Formula & Space group & System & Functional & Remark & Result \\
\hline
Sc$_{16}$InBi$_{4}$As$_{6}$Se$_{7}$ & Pnma, orthorhombic & - & ML-PBEsol & - & energy of formation -1.3 eV per atom \\
amorphous silicon aluminum strontium tantalum oxide (Si$_{0.42}$Al$_{0.38}$Sr$_{0.14}$Ta$_{0.06}$O$_{1.7}$) & - & - & ML-r2SCAN & a learned potential made the glass & predicted gap with tail states 4.3 eV \\
V3InTeSe2 & R-3m & - & ML-r2SCAN & - & bulk modulus 54 GPa \\
tetragonal BaN₄Ti₂Zn & P4/nmm & - & ML-r2SCAN+rVV10 & - & mean electron mass 0.5 electron masses \\
MgGa$_{2}$SiAs$_{4}$ & I-42m, tetragonal & Mg hopping between interstitial positions, ion charge: 2, path: the easiest & ML-r2SCAN+rVV10 on a learned potential's paths & - & migration barrier 0.6 eV \\
Li$_{4}$Ca$_{2}$MgSi$_{2}$N$_{6}$ & C2/m, monoclinic & Eu$_{Ca}$ center & ML-r2SCAN with HSE06 band edges & further charges may be stable & transition level above valence band (+1/0) 2.1 eV \\
amorphous aluminum tantalum oxide (Al$_{0.58}$Ta$_{0.42}$O$_{1.92}$) & - & - & ML-r2SCAN & a learned potential made the glass & static dielectric constant 12 \\
R-3m Bi$_{2}$Te$_{2}$Se(0001) covered by C2/m BaBiO$_{3}$(001) & - & - & ML-r2SCAN+rVV10 & this method failed a lab check & work of separation 0.3 J/m² \\
Mn$_{3}$TiO$_{8}$·4H$_{2}$O & P-1, triclinic & - & ML-r2SCAN+rVV10 & - & bulk modulus 67 GPa \\
Be3Al2VSn6 & P4/mmm & - & ML-r2SCAN & - & bulk modulus 68 GPa \\
a-Sb-As-Ga (30 at.% As and 14 at.% Ga, balance Sb) & - & - & ML-r2SCAN+D3 & a learned potential made the glass & formation energy -0.1 eV/atom \\
Ni$_{4}$PdPt(010) surface & Pmm2, orthorhombic & - & ML-r2SCAN & - & surface energy 2.0 J/m² \\